a-(SiO2)0.758(P2O5)0.093(Y2O3)0.081(La2O3)0.068 was studied in ML-r²SCAN with HSE06's shift (remark: a learned potential made the glass; this method failed a lab check), where its estimated E_Tauc equals 6.71 eV.